Surrogate-model predictions

At the ML-estimated r2SCAN+rVV10 level, a Pd4S(100)/BiO2(100) stack (remark: this method failed a lab check: work of separation) shows a work of separation of 1.71 J/m^2.

According to ML-estimated r2SCAN+rVV10, V(110) on Al2SiO5(101) (andalusite structure) (remark: this method failed a lab check: a work of adhesion's change between two substrates) has a work of separation of 1.83 J/m^2.

According to ML-estimated r2SCAN+rVV10, Pnnm CrB4(100) on I-42d AgGaSe2(110) (remark: this method failed a lab check: work of separation) has a work of separation of 2.62 J/m^2.

According to ML-estimated r2SCAN+rVV10, a SrCN2(01-12)/Si2CN4(100) stack has a work of separation of 0.94 J/m^2.

At the ML-estimated r2SCAN+rVV10 level, the Li2O(110) (antifluorite structure)/Co(0001) interface (remark: this method failed a lab check: a work of adhesion's change between two substrates) shows a work of separation of 1.31 J/m^2.

According to ML-estimated r2SCAN+rVV10, a TiRu(100)/t-HfO2(101) stack (remark: this method failed a lab check: work of separation) has a work of separation of 2.7 J/m^2.

According to ML-estimated r2SCAN+rVV10, Ag(111) on YAlO3(010) (orthorhombic perovskite structure) (remark: this method failed a lab check: a work of adhesion's change between two substrates) has a work of separation of 1.4 J/m^2.

According to ML-estimated r2SCAN+rVV10, a Ni3Sn4(001)/MoB2(10-11) stack has a work of separation of 3.3 J/m^2.

According to ML-estimated r2SCAN+rVV10, a TiAl(110)/Ti3AlC(110) stack has a work of separation of 3.66 J/m^2.

According to ML-estimated r2SCAN+rVV10, a PtSn(10-10)/Co2FeAl(110) stack has a work of separation of 2.8 J/m^2.

According to ML-estimated r2SCAN+rVV10, the Si-terminated La2SiO5(010) (X1 oxyorthosilicate structure)/Re(0001) interface (remark: this method failed a lab check: a work of adhesion's change between two substrates) has a work of separation of 1.08 J/m^2.

At the ML-estimated r2SCAN+rVV10 level, a NbIr(101)/CuSbS2(100) stack (remark: this method failed a lab check: work of separation) shows a work of separation of 2.58 J/m^2.

At the ML-estimated r2SCAN+rVV10 level, I4/mmm TiGa3(101) on Fm-3m SrF2(110) (remark: this method failed a lab check: work of separation) shows a work of separation of 0.38 J/m^2.

According to ML-estimated r2SCAN+rVV10, a PtSe2(0001)/KCl(100) stack (remark: this method failed a lab check: work of separation) has a work of separation of 0.26 J/m^2.

At the ML-estimated r2SCAN+rVV10 level, Im-3m Fe(110) on R-3m SnSb2Te4(0001) (remark: this method failed a lab check: work of separation) shows a work of separation of 1.8 J/m^2.

At the ML-estimated r2SCAN+rVV10 level, Fm-3m ZrC(100) on Fm-3m Ir2P(111) shows a work of separation of 3.48 J/m^2.